Machine-learning estimates, not calculations

| Formula | Case | Method | Binding energy (positive if they attract) (Fe_i(+1) + Mn_i(+2) → Fe_i–Mn_i(+3)) [eV] |
|---|---|---|---|
| monoclinic HfO2 | extra Mn atom between lattice sites as a nearest neighbour of an extra Fe atom between lattice sites | ML-estimated HSE06 | -0.04 |